Machine-learning estimates, not calculations

estimated r2SCAN+rVV10 run on Ti₂GaC (0001) on CuAlTe₂ (103) (remark: this method failed a lab check: work of separation) finished: work of separation = 2.82 J/m²
estimated r2SCAN+rVV10 run on Au (111) on LaZn (111) finished: work of separation = 2.71 J/m²
estimated r2SCAN+rVV10 run on Zr₃Si (110) on LaRu₂ (110) finished: work of separation = 4.41 J/m²
estimated r2SCAN+rVV10 run on HoTl (111) on LuS (100) finished: work of separation = 1.35 J/m²
estimated r2SCAN+rVV10 run on V₃S (110) on FeRh (100) finished: work of separation = 3.78 J/m²
estimated r2SCAN+rVV10 run on CaIr₂P₂ (10-10) on CaAgAs (10-10) finished: work of separation = 1.89 J/m²
estimated r2SCAN+rVV10 run on Fm-3m TbTe(100) on Pmmn TaNi3(001) finished: work of separation = 2.19 J/m²
estimated r2SCAN+rVV10 run on Sr(111) on C(110) (diamond structure) (remark: this method failed its lab check) finished: work of separation = 2.59 J/m²
estimated r2SCAN+rVV10 run on Ta₂N (11-2-1) on TiO₂ (110) [P4₂/mnm] (remark: this method failed a lab check: work of separation) finished: work of separation = 2.27 J/m²
estimated r2SCAN+rVV10 run on Co₂Al₉ (101) on Th (111) finished: work of separation = 3.02 J/m²
estimated r2SCAN+rVV10 run on CaZn₂P₂ (0001) on CaO (100) finished: work of separation = 0.97 J/m²
estimated r2SCAN+rVV10 run on AuZn (110) on HgCdTe₂ (001) [zincblende (100)] (remark: this method failed a lab check: work of separation) finished: work of separation = 0.68 J/m²